# Approximate values from a learned model (not first-principles results)

Calculations on Re(0001) [P63/mmc] on a ZrCl2(0001) [R3m] substrate with ML-r2SCAN+rVV10 (remark: this method failed a lab check) yield a work of separation per unit area of 0.51 J/m^2.

Calculations on P-6m2 TaN(11-20) on I4/mcm CuAl2(110) with ML-r2SCAN+rVV10 (remark: this method failed a lab check) yield a work of separation per unit area of 3.20 J/m^2.

Calculations on Li2PdO2(001) [Immm] on an Ag3PS4(100) [Pmn21] substrate, coincidence cell 2 with ML-r2SCAN+rVV10 (remark: this method failed a lab check) yield a work of separation per unit area of 0.53 J/m^2.

Calculations on Re(0001) [P63/mmc] on a PrHg(110) [Pm-3m] substrate with ML-r2SCAN+rVV10 (remark: this method failed a lab check) yield a work of separation per unit area of 2.92 J/m^2.

Calculations on Pmmn Ag3Sn(100) on Fm-3m HfB12(111) with ML-r2SCAN+rVV10 (remark: this method failed a lab check) yield a work of separation per unit area of 2.40 J/m^2.

Calculations on P63/m Si3N4(11-20) on P42/mnm GeO2(110) with ML-r2SCAN+rVV10 (remark: this method failed a lab check) yield a work of separation per unit area of 1.63 J/m^2.

Calculations on AlGaN2(100) [Pmc21] [wurtzite (11-20)] on a TaC(100) [Fm-3m] substrate with ML-r2SCAN+rVV10 (remark: this method failed a lab check) yield a work of separation per unit area of 2.27 J/m^2.

Calculations on ZrTe(10-10) [P-6m2] on an Al2O3(100) [C2/m] substrate with ML-r2SCAN+rVV10 (remark: this method failed a lab check) yield a work of separation per unit area of 0.28 J/m^2.

Calculations on P41212 SiO2(100) on Imma Zn2SnO4(100) [spinel (110)], fit 2 with ML-r2SCAN+rVV10 (remark: this method failed a lab check) yield a work of separation per unit area of 2.64 J/m^2.

Calculations on I4/mcm CoSn2(101) on P-4m2 AlInP2(001) [zincblende (100)] with ML-r2SCAN+rVV10 (remark: this method failed a lab check) yield a work of separation per unit area of 1.03 J/m^2.

With ML-r2SCAN+rVV10, we obtain for V3Sn(111) [Pm-3n] on an AgInTe2(001) [I-42d] substrate (remark: this method failed a lab check) a work of separation per unit area of 2.63 J/m^2.

Calculations on PbSe(110) [Fm-3m] on an OsSb2(110) [Pnnm] substrate with ML-r2SCAN+rVV10 (remark: this method failed a lab check) yield a work of separation per unit area of 0.86 J/m^2.

Calculations on Ca2Ge(011) [Pnma] on a HfSe3(001) [P21/m] substrate, coincidence cell 2 with ML-r2SCAN+rVV10 (remark: this method failed a lab check) yield a work of separation per unit area of 1.37 J/m^2.

Calculations on F-43m BeS(110) on R-3m RbLaO2(0001) with ML-r2SCAN+rVV10 (remark: this method failed a lab check) yield a work of separation per unit area of 0.21 J/m^2.

With ML-r2SCAN+rVV10, we obtain for PbTiO3(210) [P4mm] on a ZrGeTe4(010) [Cmc21] substrate (remark: this method failed a lab check) a work of separation per unit area of 0.41 J/m^2.

With ML-r2SCAN+rVV10, we obtain for Pm-3m TiTc(100) on R-3m LaCuO2(01-12) (remark: this method failed a lab check) a work of separation per unit area of 2.30 J/m^2.

Calculations on B6P(10-11) [R-3m] on a HfO2(001) [Pbca] substrate with ML-r2SCAN+rVV10 (remark: this method failed a lab check) yield a work of separation per unit area of 2.50 J/m^2.

With ML-r2SCAN+rVV10, we obtain for Pt(110) [Fm-3m] on an InGaSb2(100) [P-4m2] [zincblende (110)] substrate (remark: this method failed a lab check) a work of separation per unit area of 3.09 J/m^2.

With ML-r2SCAN+rVV10, we obtain for Pt2B(0001) [P63/mmc] on a MoP(10-10) [P-6m2] substrate (remark: this method failed a lab check) a work of separation per unit area of 3.38 J/m^2.

With ML-r2SCAN+rVV10, we obtain for Ni2Ge(001) [Pnma] on a MgGeO3(110) [C2/c] substrate (remark: this method failed a lab check) a work of separation per unit area of 1.03 J/m^2.

With ML-r2SCAN+rVV10, we obtain for Li2O(111) [Fm-3m] on a SrTiN2(001) [P4/nmm] substrate, coincidence cell 2 (remark: this method failed a lab check) a work of separation per unit area of 0.66 J/m^2.

With ML-r2SCAN+rVV10, we obtain for NdRhO3(001) [Pnma] on a LiBr(100) [Fm-3m] substrate (remark: this method failed a lab check) a work of separation per unit area of 1.03 J/m^2.

With ML-r2SCAN+rVV10, we obtain for LaZn(110) [Pm-3m] on a TaN(100) [Fm-3m] substrate, coincidence cell 2 (remark: this method failed a lab check) a work of separation per unit area of 2.08 J/m^2.

Calculations on SrZrN2(10-14) [R-3m] on an AlGa3N4(010) [Cm] [wurtzite (11-20)] substrate with ML-r2SCAN+rVV10 (remark: this method failed a lab check) yield a work of separation per unit area of 1.63 J/m^2.

With ML-r2SCAN+rVV10, we obtain for Fd-3m Si(110) on Ibam Ba2ZnAs2(010) (remark: this method failed a lab check) a work of separation per unit area of 1.01 J/m^2.

With ML-r2SCAN+rVV10, we obtain for Ti2O(0001) [P-3m1] on a Ge(100) [Fd-3m] substrate (remark: this method failed a lab check) a work of separation per unit area of 3.39 J/m^2.

With ML-r2SCAN+rVV10, we obtain for Ta3AlC2(0001) [P63/mmc] on an As(0001) [R-3m] substrate (remark: this method failed a lab check) a work of separation per unit area of 2.42 J/m^2.

With ML-r2SCAN+rVV10, we obtain for P63/mmc Zr(10-11) on I41/amd ScVO4(101) (remark: this method failed a lab check) a work of separation per unit area of 2.92 J/m^2.

Calculations on As(0001) [R-3m] on a LaMg3(110) [Fm-3m] substrate with ML-r2SCAN+rVV10 (remark: this method failed a lab check) yield a work of separation per unit area of 1.36 J/m^2.

Calculations on Pt(100) [Fm-3m] on a CuAlS2(101) [I-42d] substrate with ML-r2SCAN+rVV10 (remark: this method failed a lab check) yield a work of separation per unit area of 2.05 J/m^2.

Calculations on Ag3Sn(100) [Pmmn] on a Ba2In2O5(100) [Ima2] substrate with ML-r2SCAN+rVV10 (remark: this method failed a lab check) yield a work of separation per unit area of 1.71 J/m^2.

Calculations on Mo(110) [Im-3m] on a NiAl(110) [Pm-3m] substrate with ML-r2SCAN+rVV10 (remark: this method failed a lab check) yield a work of separation per unit area of 4.36 J/m^2.